Estimated by a model fitted to DFT

When NbRu (110) (P4/mmm) covered by AuZn (100) (Pm-3m) is calculated with ML-estimated r2SCAN+rVV10, the work of separation is 3.53 J/m².
We ran ML-estimated r2SCAN+rVV10 on Fm-3m PtSn2(111) on I-42m Ag2ZnSnS4(001) (remark: this method failed a lab check: work of separation) and found that its work of separation is 0.86 J/m².
When ScAlN2 (010) (Pmc2_1) [wurtzite (10-10)] covered by MgB7 (010) (Imma) is calculated with ML-estimated r2SCAN+rVV10, the work of separation is 2.46 J/m².
When BiI3 (0001) (R-3) covered by TiRe (111) (Pm-3m) is calculated with ML-estimated r2SCAN+rVV10 (remark: this method failed a lab check: work of separation), the work of separation is 1.55 J/m².
When ZrO2 (001) (P4_2/nmc) covered by KI (100) (Fm-3m) is calculated with ML-estimated r2SCAN+rVV10, the work of separation is 0.36 J/m².
We ran ML-estimated r2SCAN+rVV10 on Fddd TiSi2(111) on Fd-3m LaPt2(111) and found that its work of separation is 2.93 J/m².
When Te (10-10) (P3_121) covered by W2C (101) (Pbcn) is calculated with ML-estimated r2SCAN+rVV10 (remark: this method failed a lab check: work of separation), the work of separation is 3.04 J/m².
We ran ML-estimated r2SCAN+rVV10 on ZnS (110) (F-43m) covered by CdP2 (100) (Pna2_1) and found that its work of separation is 0.87 J/m².
We ran ML-estimated r2SCAN+rVV10 on P6222 NbGe2(10-10) on Cmcm HfTe5(010) and found that its work of separation is 1.04 J/m².
When V2MoO8 (010) (Cmm2) covered by PrHg (110) (Pm-3m) is calculated with ML-estimated r2SCAN+rVV10 (remark: this method failed a lab check: work of separation), the work of separation is 3.14 J/m².
We ran ML-estimated r2SCAN+rVV10 on MgGeAs2 (001) (I-42d) covered by InN (11-20) (P6_3mc) and found that its work of separation is 2.21 J/m².
When RuAl (110) (Pm-3m) covered by Cu (110) (Fm-3m) is calculated with ML-estimated r2SCAN+rVV10, the work of separation is 3.47 J/m².
We ran ML-estimated r2SCAN+rVV10 on VB2 (10-12) (P6/mmm) covered by RhSi (100) (P2_13) and found that its work of separation is 3.3 J/m².
When Ir (111) (Fm-3m) covered by NbIr (101) (P4/mmm) is calculated with ML-estimated r2SCAN+rVV10, the work of separation is 5.25 J/m².
We ran ML-estimated r2SCAN+rVV10 on HfO2 (100) (P4_2/nmc) covered by Nb3Au (100) (Pm-3n) (remark: this method failed a lab check: work of separation) and found that its work of separation is 2.74 J/m².
We ran ML-estimated r2SCAN+rVV10 on PdGe (011) (Pnma) covered by Pa (110) (I4/mmm) and found that its work of separation is 3.18 J/m².